Neural-network predictions.

1. HfN in #225: ML-GGA-PBEsol resistivity ρ at 300 K 11.1 uOhm cm